Sc$_4$N$_2$O$_3$ (#15) by ML-r2SCAN -> electron effective mass 0.85 m_e
Ga$_2$Fe$_2$O$_7$ (#15) by ML-r2SCAN+U and HSE06 -> static dielectric constant 13.2
amorphous Tb1O0.6N0.6 on GaN by ML-r2SCAN with hybrid band edges (remark: a learned potential made the glass; this method failed a lab check; 4f levels left out) -> electron barrier 0.36 eV
cubic MnSe(100) covered by fcc Ag(110) by ML-r2SCAN+rVV10 with HSE06 band edges (remark: this method failed a lab check) -> electron barrier 1.20 eV
film of Pb$_3$Si on a-Al$_2$O$_3$ by ML-r2SCAN (remark: a learned potential made the glass; this method failed a lab check) -> effective work function 4.14 eV
Sr$_2$ZrTiO$_6$ (#225), oxygen vacancy diffusion, ion charge: -2, path: the easiest by ML-HSE06 on a learned potential's paths -> migration barrier 0.54 eV
GdVSiNiAg$_3$ (#11) by ML-r2SCAN -> shear modulus 41.5 GPa
RbCu9Ge3Te11 (Pmn21) by ML-r2SCAN+rVV10 (remark: without LO-TO splitting) -> highest zone-center phonon 237 cm-1
amorphous aluminum magnesium oxynitride (Al$_{0.79}$Mg$_{0.21}$O$_{0.254}$N$_{0.761}$) by ML-r2SCAN with HSE06's shift (remark: a learned potential made the glass; this method failed a lab check) -> estimated Tauc gap 3.74 eV
a-Mg$_{0.59}$Al$_{0.37}$Si$_{0.04}$O$_{1.22}$ by ML-r2SCAN (remark: a learned potential made the glass) -> estimated gap with tail states 3.63 eV
InP/In0.1875Al0.8125As on GaAs0.875Sb0.125(001) by ML-HSE06 + spin-orbit coupling (remark: this method failed a lab check) -> hole barrier from the first layer into the second 0.07 eV
Y$_2$MgF$_8$ (#12), (100) face, from the bulk band edges by ML-HSE06 -> ionization potential 10.88 eV
YTa$_3$O$_6$ (#189) by ML-r2SCAN -> hole mass 0.63 m_e
Sc$_4$Ti$_3$NbIrRh$_6$ (#160) by ML-r2SCAN -> shear modulus 62 GPa
C$_{16}$H$_{26}$N$_2$O$_7$ (#1) by ML-r2SCAN+rVV10 -> electron effective mass 11.4 m_e
TaS$_2$–1L MoS$_2$ interface by ML-r2SCAN+rVV10 -> unrelaxed work of separation 0.32 J/m²
Fe$_3$NiSi$_4$ (#146) by ML-PBEsol -> bulk modulus 236 GPa
Rb$_4$HgS$_3$ (#9) by ML-r2SCAN -> mean linear thermal expansion at 300 K 27.7 ppm/K
RbP$_4$CN$_3$ (#187), (0001) face by ML-r2SCAN+rVV10 -> surface energy 0.25 J/m2
a-Te$_{0.66}$S$_{0.23}$Ge$_{0.11}$ by ML-r2SCAN+rVV10 (remark: a learned potential made the glass) -> Young's modulus 18.6 GPa
antimony (Sb) (#166), dilute solid solution of tin by ML-r2SCAN+rVV10 -> heat of solution from its element 0.05 eV
Ni$_2$Pt$_9$Au (#123), (215) face by ML-RPBE -> adsorption energy of S by RPBE -1.51 eV
F-43m CuCl(100) on I-42d CaGeN2(001) by ML-r2SCAN+rVV10 with HSE06 band edges -> valence offset (film less substrate) 0.86 eV
Sr2VWO6 (C2/m), (100) surface by ML-r2SCAN+U -> surface energy 1.40 J/m2